crystal & method & valence band offset ΔEv (positive if lower in the substrate) [eV] \\
\hline
InSb(110) with a BeS(110) overlayer & ML-r2SCAN+rVV10 with HSE06 band edges & -2.15 \\
FeF2(001) with a Ca3SnO(100) overlayer & ML-r2SCAN+rVV10 with HSE06 band edges & 2.75 \\